Estimates, from a fitted model

For each compound: ML-estimated formation enthalpy [eV atom⁻¹]; ML-estimated bulk modulus [GPa]; ML-estimated thermal conductivity [W/(cm K)]
FeRhO3: -1.3, 220, 0.112
DyAgSe2: -1.4, 56, 0.0087
F-43m BI: -0.02, 21.5, 0.069
RbLiCl2: -2.2, 20.3, 0.0131
Cs3RbYI3O11: -1.5, 26.9, 0.0066
InNiPt: -0.36, 166, 0.193
cesium pertechnetate: -1.8, 16.9, 0.0155
In4Cu12Se13: -0.40, 53, 0.0207
Zr57Mo13: -0.07, 103, 0.119
Nd3ErAs4: -1.6, 81, 0.0257
GaNi2: -0.36, 174, 0.272
Tl3BiCl6: -1.1, 19.9, 0.00291
Tc2Au3Cl17: -0.58, 12.6, 0.0088
O2Br: 0.04, 16.0, 0.0315
TlCu3Se2: -0.22, 43.0, 0.0054
CaYF5: -4.4, 88, 0.0329